Rough figures, taken from calculations and perturbed at random

[approximate HSE06 hybrid DFT] corundum (Al2O3), gallium–hydrogen complex (Ga_Al–H_i): E_bind (isolated defects minus complex) for neutral defects = -0.07 eV
[approximate HSE06 hybrid DFT] wurtzite GaN, calcium–silicon complex (Ca_Ga–Si_Ga): E_bind (isolated defects minus complex) for Ca_Ga′ + Si_Ga^{•} -> (Ca_Ga-Si_Ga)^{×} = 0.92 eV
[approximate HSE06 hybrid DFT] c-Si, bismuth–germanium complex (Bi_Si–Ge_Si): E_bind (isolated defects minus complex) for Bi_Si^{•} + Ge_Si^{×} -> (Bi_Si-Ge_Si)^{•} = -0.34 eV
[approximate HSE06 hybrid DFT] monoclinic HfO2 in P21/c, fluorine–tin complex (F_O–Sn_Hf): E_bind (isolated defects minus complex) for F_O^{•} + Sn_Hf′′ -> (F_O-Sn_Hf)′ = 1.01 eV
[approximate HSE06 hybrid DFT] 4H-SiC, sulfur–titanium complex (S_C–Ti_Si): E_bind (isolated defects minus complex) for Fermi energy at the conduction band edge = 1.59 eV
[approximate HSE06 hybrid DFT] beta-Si3N4, germanium–magnesium complex (Ge_Si–Mg_Si): E_bind (isolated defects minus complex) for Ge_Si^{×} + Mg_Si′ -> (Ge_Si-Mg_Si)′ = 0.44 eV
[approximate HSE06 hybrid DFT] alpha-quartz SiO2 in P3221, Hf on Si's site next to Sn on Si's site: E_bind (isolated defects minus complex) for neutral defects = -0.75 eV
[approximate HSE06 hybrid DFT] monoclinic Ga2O3, chlorine–nitrogen complex (Cl_O–N_O): E_bind (isolated defects minus complex) for Fermi energy at mid-gap = 0.38 eV
[approximate HSE06 hybrid DFT] InGaZnO4 in P2/m, Mg on Zn's site next to N on O's site, an ordered alloy: E_bind (isolated defects minus complex) for Mg_Zn^{×} + N_O^{×} -> (Mg_Zn-N_O)^{×} = -0.09 eV
[approximate HSE06 hybrid DFT] ZnTe in F-43m, vacancy–vacancy complex (V_Zn–V_Zn) (remark: the host may rearrange around v_Zn–v_Zn(0); v_Zn–v_Zn can rearrange into a lower defect): E_bind (isolated defects minus complex) for neutral defects = 0.79 eV
[approximate HSE06 hybrid DFT] zinc-blende InP in F-43m, sulfur–hydrogen complex (S_P–H_i): E_bind (isolated defects minus complex) for S_P^{•} + H_i′ -> (S_P-H_i)^{×} = 0.39 eV
[approximate HSE06 hybrid DFT] MgO in Fm-3m, boron–vacancy complex (B_Mg–V_Mg): E_bind (isolated defects minus complex) for B_Mg^{•} + V_Mg^{×} -> (B_Mg-V_Mg)^{•} = 1.36 eV
[approximate HSE06 hybrid DFT] hexagonal La2O3, hafnium–strontium complex (Hf_La–Sr_La): E_bind (isolated defects minus complex) for Hf_La^{•} + Sr_La′ -> (Hf_La-Sr_La)^{×} = 0.82 eV
[approximate HSE06 hybrid DFT] Ge-I, carbon–lithium complex (C_Ge–Li_i): E_bind (isolated defects minus complex) for Fermi energy at the conduction band edge = -0.06 eV
[approximate HSE06 hybrid DFT] anatase TiO2 in I41/amd, vacancy of O next to a vacancy of O: E_bind (isolated defects minus complex) for Fermi level at the host's own trapped hole's level = 0.1 eV
[approximate HSE06 hybrid DFT] cubic diamond (C), sulfur–hydrogen complex (S_C–H_i): E_bind (isolated defects minus complex) for Fermi energy at the conduction band edge = 1.43 eV